Estimates, from a fitted model

Columns: ML-estimated polycrystalline Poisson's ratio; ML-estimated Young's modulus [gigapascals]; ML-estimated bulk modulus [GPa]
Fe0.0116Zn0.5684Ni0.44Pt0.98: 0.34 194 210
Zr0.96Nb0.04C0.99: 0.19 402 220
Fe5Ga3: 0.33 144 130
FeY3N (#221): 0.26 125 90
VPdMo: 0.34 216 220
Hf2Zr3C3O2: 0.24 322 220
Y12Au0.32Pb4.68: 0.25 82 57
Ir0.67P0.2S1.8: 0.26 149 120
Ce4Ag2O9: 0.35 122 130
AuCo4: 0.32 185 180
NbTm3O7: 0.27 203 140
In3V2Ta2N: 0.27 183 150
KH2N0.95As0.05: 0.26 25.5 16
CoPtTi: 0.32 221 220
Ti2N2O: 0.30 241 200
La0.3Ho2.7NbO7: 0.27 194 140
FeV2: 0.28 247 200
Lu2Ni2Al: 0.31 119 100
MnHo: 0.25 76 57
Li3.8Na0.2GaH10N3 (I213): 0.21 46.4 23
Ag14.778Mg1.642Si4 (Cmcm): 0.34 93 90
Cr2GeN: 0.27 212 170
Sm3Cr2GeIr: 0.29 92 79
ordered Sr1.5Ba0.5Ge: 0.26 40.9 30